Estimates, from a fitted model

Each compound, then its ML-estimated formation enthalpy [eV/atom]
TlPdSe2, -0.34
MnPdO2, -1.4
Sr(HO)2, -2.0
Cs6Mn11NbFeS18, -1.2
Cd2O5Yb2, -2.6
ZnGa1.84Al0.16O4, -2.3
SAu, -0.04
Fe3B2 (No. 62), -0.28